A fitted model's guesses for materials that may not exist (not simulated directly).

With ML-r2SCAN meta-GGA, we obtain for orthorhombic Cu2Ga5Zn3Fr5F30 (space group Imma) a mh* of 21.0 mₑ.